Estimated by a model fitted to DFT

[ML-estimated r2SCAN+rVV10] Fm3̄m TaN (100)/I4/mmm Pa (101) interface: ideal work of separation (W_sep) = 3.6 J/m2
[ML-estimated r2SCAN+rVV10] Fm3̄m SrF₂ (111)/P6₃/mmc Na₃P (0001) interface: ideal work of separation (W_sep) = 0.4 J/m2